ML-r2SCAN predicts that MgZrPdPt (space group F-43m) has a formation energy of -0.89 eV per atom. ML-HSE06 predicts that cubic Ac₅Pd₂O₁₂ (space group No. 216) has a formation energy of -2.37 eV per atom. ML-r2SCAN gives Sc8Ti3N12 (space group Pmna) a formation energy of -1.99 eV per atom. ML-r²SCAN+rVV10 predicts that ZnCdGe2P4 (space group I-4) has a formation energy of -0.20 eV per atom.